Learned estimates of DFT results for known or invented materials (not simulated directly):

## Ge₀.₂As₀.₂₉S₀.₅₁ glass
ML-r²SCAN+D3 results
remark: a learned potential made the glass
predicted Eg excluding tail states: 1.93 eV